## C$_4$U$_4$Zr (I4/m), (100) facet
ML-r2SCAN results
adsorption energy of OOH by r2SCAN: 1.48 eV

## La$_3$N$_2$ (C2/m), (110) facet
an ML model of the study of adsorption in HSE06+D4 (starting from r²SCAN's structures) results
adsorption energy of N by HSE06+D4: -1.86 eV

## Hf3TiN5 (R3m), (01-12) surface
an ML model of the study of adsorption in HSE06 (starting from r²SCAN's structures) results
adsorption energy of CO by HSE06: -1.25 eV

## CoGe$_6$Sc$_2$ (Amm2), (010) facet
an ML model of the study of adsorption in HSE06+D4 (starting from r²SCAN's structures) results
adsorption energy of H by HSE06+D4: -0.36 eV

## NiW$_3$ (I4/mcm), (321) facet
ML-RPBE results
adsorption energy of Cl by RPBE: -1.82 eV

## PaNp4S10 (I4/m), (110) surface
ML-RPBE results
adsorption energy of N by RPBE: 0.94 eV

## AgErIr$_4$ (F$\bar{4}$3m), (111) facet
ML-RPBE results
adsorption energy of OH by RPBE: -0.67 eV

## Li$_2$PbRh (F$\bar{4}$3m), (110) facet
ML-r2SCAN results
adsorption energy of H by r2SCAN: -0.67 eV

## Th4Al3CdCu16 (F-43m), (210) surface
ML-RPBE results
adsorption energy of O by RPBE: -2.17 eV

## Mg9Be6Sn5Te20 (P-43m), (100) surface
an ML model of the study of adsorption in HSE06+D4 (starting from r²SCAN's structures) results
adsorption energy of OH by HSE06+D4: -0.85 eV

## Ba$_3$Li$_2$O$_6$U (C2/m), (111) facet
ML-r2SCAN results
adsorption energy of Cl by r2SCAN: -2.90 eV

## La$_3$MnNi$_8$ (R3m), (11$\bar{2}$0) facet
ML-r2SCAN results
adsorption energy of NH3 by r2SCAN: -0.94 eV

## CuY5 (Cm), (20-1) surface
an ML model of the study of adsorption in HSE06 (starting from r²SCAN's structures) results
adsorption energy of S by HSE06: -3.88 eV

## Al$_6$O$_{12}$Pt$_5$ (P$\bar{6}$2m), (10$\bar{1}$0) facet
ML-r2SCAN results
adsorption energy of F by r2SCAN: -0.83 eV

## CoV$_3$ (P4/mmm), (101) facet
an ML model of the study of adsorption in HSE06 (starting from r²SCAN's structures) results
adsorption energy of O by HSE06: -2.65 eV

## CuMo$_{12}$O$_{48}$Zn$_{11}$ (P1), (100) facet
an ML model of the study of adsorption in HSE06+D4 (starting from r²SCAN's structures) results
adsorption energy of S by HSE06+D4: 0.87 eV

## AgCr$_3$Mo$_{10}$S$_{26}$ (P6$_3$/m), (10$\bar{1}$0) facet
ML-RPBE results
adsorption energy of OH by RPBE: -0.77 eV

## MgCr2O4 (Fd-3m), (100) surface
an ML model of the study of adsorption in HSE06+D4 (starting from r²SCAN's structures) results
adsorption energy of CO by HSE06+D4: -0.73 eV

## LaPdYZn (Amm2), (122) facet
an ML model of the study of adsorption in HSE06+D4 (starting from r²SCAN's structures) results
adsorption energy of S by HSE06+D4: -3.46 eV

## Ta3MnZn2C (R3m), (10-14) surface
ML-r2SCAN results
adsorption energy of O by r2SCAN: -2.73 eV

## VLaO4 (Cmcm), (023) surface
an ML model of the study of adsorption in HSE06 (starting from r²SCAN's structures) results
adsorption energy of H2O by HSE06: -0.78 eV

## Co$_4$Fe$_5$Si (Cmmm), (201) facet
ML-RPBE results
adsorption energy of OH by RPBE: -0.49 eV

## Sc3VC2Bi2 (P3m1), (0001) surface
ML-RPBE results
adsorption energy of N by RPBE: -1.06 eV

## As$_2$MgPd$_7$ (I4/mmm), (211) facet
ML-RPBE results
adsorption energy of H by RPBE: -0.30 eV

## MgHg2S3 (Imm2), (010) surface
an ML model of the study of adsorption in HSE06+D4 (starting from r²SCAN+rVV10's structures) results
adsorption energy of S by HSE06+D4: 0.91 eV

## Hf$_3$O$_{12}$Zn$_4$Zr (C2), (021) facet
an ML model of the study of adsorption in HSE06 (starting from r²SCAN's structures) results
adsorption energy of CO by HSE06: -0.62 eV

## MnMoO$_4$ (manganese molybdate) (P2/c), (110) facet
ML-r2SCAN results
adsorption energy of F by r2SCAN: -0.07 eV

## Ca$_2$Ir$_2$Mg (Immm), (001) facet
ML-RPBE results
adsorption energy of H by RPBE: -0.38 eV

## Pa3Cr2Ir3C4 (I-43m), (110) surface
an ML model of the study of adsorption in HSE06 (starting from r²SCAN's structures) results
adsorption energy of H by HSE06: -1.10 eV

## GeNi$_3$ (Pmmn), (010) facet
ML-RPBE results
adsorption energy of O by RPBE: 0.58 eV

## Rh2FeSn (P21), (100) surface
ML-RPBE results
adsorption energy of O by RPBE: 0.75 eV

## Li$_2$Rh$_{14}$Sc$_3$Si$_6$ (C2/m), (100) facet
an ML model of the study of adsorption in HSE06+D4 (starting from r²SCAN's structures) results
adsorption energy of COOH by HSE06+D4: -2.29 eV